Surrogate-model predictions

Calculations on Be at a site normally held by Si and O at an interstitial site on neighbouring sites in 3C-SiC with surrogate HSE06 (remark: shallow levels aren't counted) yield a ε(0/-1) measured down from the conduction band edge of 1.06 eV. Calculations on the nearest-neighbour pair of a single Nb atom replacing Zr and In substituting for Zr in monoclinic ZrO2 with surrogate HSE06 (remark: shallow levels aren't counted) yield a position of the +1/0 level above the VBM of 0.41 eV. Calculations on vanadium migration by the interstitial mechanism in GaP in F-43m (zinc-blende, charge 0) with ML-predicted DFT-r2SCAN yield a migration barrier of 1.12 eV. With ML-estimated HSE06, we obtain for a K_i interstitial beside a Ge_In substitution in bixbyite In2O3 a binding energy of the pair in charge state +2 of -0.14 eV. With ML-predicted HSE06, we obtain for the Na_In-Cl_i pair in zinc-blende InP (remark: shallow levels aren't counted) a +1/0 ionization level above the VBM of 0.1 eV. Calculations on the Mn interstitial next to Sr occupying one Ga site in monoclinic Ga2O3 with ML-estimated HSE06 yield a binding energy in the neutral charge state of 3.29 eV. Calculations on the K_Hf-Si_Hf complex in HfZrO4 in Pc (an ordered alloy) with surrogate HSE06 yield a stabilization energy of the pair in K_Hf(+1) + Si_Hf(0) → K_Hf–Si_Hf(+1) of 1.91 eV. Calculations on a complex of a Cl interstitial and an extra, interstitial Cr atom in zinc-blende GaAs in F-43m with estimated HSE06 yield a binding energy at E_F = the valence band's top of 0.13 eV.